Approximate values: calculated results with some random noise added.

Result for a complex of O-site N and Al-site Hf in corundum (aluminum oxide) (remark: Hf_Al–N_O(+4) may not be converged), approximate PBE0 level, (+2/+4) charge transition level above the VBM: about 0.22 eV.
This section concerns a complex of O-site N and O-site F in beta-gallium(III) oxide, whose (+1/+2) charge transition level above the VBM in approximate DFT-HSE06 is 1.31 eV.
Within the approximate DFT-HSE06 approximation, the (0/+1) charge transition level above the VBM for a complex of Ge-site P and Ge-site Al in alpha-quartz germania takes the value 0.85 eV.
If you need the (-1/0) charge transition level above the VBM for a complex of Hf-site Si and Hf-site Sc in orthorhombic hafnia (Pca2<sub>1</sub>, No. 29), approximate PBE0 gives 1.69 eV.
When O on N's site next to a vacancy of B in h-BN (P63/mmc) is treated with approximate DFT-HSE06, the (-1/0) charge transition level above the VBM is 2.17 eV.
Evaluating the (0/+1) charge transition level above the VBM for a complex of an interstitial H atom and C at a substitutional site in diamond cubic silicon (Fd-3m, No. 227) with approximate DFT-r2SCAN gives about 0.19 eV.
Going by approximate PBE0, the (+3/+5) charge transition level above the VBM for a complex of an O monovacancy and O-site N in o-hafnia (Pca2<sub>1</sub>, No. 29) (remark: N_O–v_O(+5) may not be converged; a level of N_O–v_O may be missing) should be about 1.5 eV.
For a complex of La-site Al and La-site Al in hexagonal lanthana (remark: some electrons of Al_La–Al_La(-2) may be the host's own), the (-2/0) charge transition level above the VBM expected from approximate PBE0 is about 5.30 eV.
Our approximate DFT-r2SCAN estimate of the (-1/0) charge transition level above the VBM for an oxygen divacancy in α-quartz germania (P3<sub>1</sub>21, No. 152) is about 4.28 eV.
The (-1/+1) charge transition level above the VBM that approximate DFT-HSE06 assigns to Mg on Cu's site next to Na on Cu's site in Cu2O (Pn-3m) (remark: the host may rearrange around Mg_Cu–Na_Cu(-1)) is about 2.3 eV.
